Surrogate-model predictions

With surrogate r2SCAN, we obtain for nitrogen migration by the interstitial mechanism in CaF2 (Fm-3m) (fluorite-type, charge -3) a migration barrier of 1.52 eV.
Calculations on the +1 state of Ta on interstitial sites in zinc-blende GaSb with ML-estimated r2SCAN yield a diffusion barrier of 1.2 eV.
With surrogate r2SCAN, we obtain for the F_As-V_As pair [+3] in GaAs (F-43m) (zinc-blende) a hopping barrier for long-range diffusion of 2.37 eV.
With ML-r2SCAN, we obtain for Ba in interstitial configuration with charge +2 in TiO2 (anatase) a migration barrier of 1.07 eV.
With surrogate r2SCAN, we obtain for interstitial W diffusion in ZnSe (F-43m) (zinc-blende, charge 0) a rate-limiting migration barrier of 1.11 eV.
With ML-predicted r2SCAN, we obtain for S(i)^0 in tetragonal ZrO2 an energy barrier for diffusion (excluding formation) of 0.92 eV.
Calculations on the -1 state of vacancy-mediated Hf_Si (V_Si partner) in 3C-SiC with ML-estimated HSE06 yield a kinetic barrier to long-range diffusion of 4.16 eV.
With ML-predicted r2SCAN, we obtain for Pt migration by the interstitial mechanism in GeO2 (P42/mnm) (rutile, charge 0) an energy barrier for diffusion (excluding formation) of 0.8 eV.
With estimated r2SCAN, we obtain for migration of interstitial Ca in InGaZnO4 (P2/m) (ordered crystalline, charge +2) a long-range migration barrier of 1.16 eV.
With ML-predicted r2SCAN, we obtain for interstitial As atoms, q = +5 in Sc2O3 (bixbyite) a migration barrier of 2.22 eV.
Calculations on the N_O–V_O complex, q = +1 in monoclinic HfO2 with surrogate HSE06 yield a diffusion barrier of 2.32 eV.
Calculations on As migration by the interstitial mechanism in Al2O3 (C2/m) (θ-phase, charge +3) with surrogate r2SCAN yield a kinetic barrier to long-range diffusion of 1.41 eV.
Calculations on substitutional La on the Si sublattice diffusing with a Si vacancy [+1] in Si (diamond-cubic) with ML-predicted r2SCAN yield a long-range migration barrier of 2.81 eV.
With estimated r2SCAN, we obtain for interstitially diffusing Ti in charge state +2 in BeO (P63mc) (wurtzite) a rate-limiting migration barrier of 1.52 eV.
With surrogate HSE06, we obtain for interstitial N in charge state -1 in LaAlO3 (rhombohedral) a long-range migration barrier of 1.54 eV.
Calculations on Bi interstitial with charge -1 in bulk hexagonal BN with ML-r2SCAN yield an energy barrier for diffusion (excluding formation) of 0.44 eV.